These calculated values have been blurred a little, so none is exact.

Based on approximate r2SCAN meta-GGA, the grain-boundary segregation free energy ΔG_seg for P in Cu at 500 K is estimated at about -0.66 eV.
Result for Pb-doped Co at 500 K, approximate r2SCAN meta-GGA level, grain-boundary segregation free energy ΔG_seg: -1.19 eV.
With approximate r2SCAN meta-GGA, the grain-boundary segregation free energy ΔG_seg for Pd-doped Pt at 650 K is about 0.23 eV.
The value we adopt for the approximate r2SCAN meta-GGA grain-boundary segregation free energy ΔG_seg of Os-doped W at 750 K is about -1.34 eV.
Note on Ta-doped Au at 700 K: grain-boundary segregation free energy ΔG_seg with approximate r2SCAN meta-GGA is 0.03 eV.
The predicted grain-boundary segregation free energy ΔG_seg for W-doped Ni at 700 K, using approximate r2SCAN meta-GGA, is about 0.01 eV.
Within approximate r2SCAN meta-GGA, the grain-boundary segregation free energy ΔG_seg for Sr-doped Al at 500 K comes to -1.67 eV.
With approximate r2SCAN meta-GGA, the grain-boundary segregation free energy ΔG_seg for C-doped W at 700 K is about -2.81 eV.
